{"formula": "Be3Al2Te6", "sg": "C2", "case": "(21-1) slab", "xc": "ML-r2SCAN+rVV10", "surface energy per unit area [J/m²]": 0.55}